Machine-learning estimates (not simulated directly)

B1 La1 O3 [P2_1/m], C-for-O substitution by ML-HSE06 hybrid DFT (remark: further charges may be stable) -> (+1/0) donor level above the valence band 2.90 eV
O7 Sr3 Ti2 [I4/mmm], Nd-for-Sr substitution by ML-HSE06 hybrid DFT (remark: further charges may be stable; 4f levels left out) -> (+1/0) donor level above the valence band 3.50 eV
Co1 Mg1 Ta1 Zn1 [F-43m], Mg monovacancy by ML-r2SCAN with HSE06 band edges (remark: further charges may be stable) -> (+1/0) donor level above the valence band 0.26 eV
Ba2ZnBi2 [Cmc21], Bi vacancy by ML-DD-RSH-CAM (remark: further charges may be stable) -> (+1/0) donor level above the valence band 0.48 eV
Ga1 O6 Sr2 V1 [I4/m], Pd-for-vanadium substitution by ML-HSE06 hybrid DFT (remark: further charges may be stable) -> (+1/0) donor level above the valence band 0.65 eV
beta-SiB3, Co-for-Si substitution by ML-r2SCAN with HSE06 band edges (remark: further charges may be stable) -> (+1/0) donor level above the valence band 0.66 eV
Sr2Y(GeO3)2F3 [Pbcn], O vacancy by ML-HSE06 hybrid DFT (remark: further charges may be stable) -> (+1/0) donor level above the valence band 2.53 eV
CuTiO3 [P-1], interstitial Ti by ML-r2SCAN with HSE06 band edges (remark: further charges may be stable) -> (+1/0) donor level above the valence band 2.87 eV
Ag1 Al1 Hg2 S4 [I-42m], La-for-Hg substitution by ML-DD-RSH-CAM (remark: further charges may be stable) -> (+1/0) donor level above the valence band 1.95 eV
Ag2 Pd1 Pt1 S4 [Pbam], Pd-on-Pt antisite by ML-HSE06 hybrid DFT (remark: further charges may be stable) -> (+1/0) donor level above the valence band 0.15 eV
V6Ni6S14O7 [Cmcm], V vacancy by ML-r2SCAN with HSE06 band edges (remark: further charges may be stable) -> (+1/0) donor level above the valence band 0.47 eV
P2 Zn1 [P4_32_12], O-for-P substitution by ML-HSE06 hybrid DFT (remark: further charges may be stable) -> (+1/0) donor level above the valence band 1.14 eV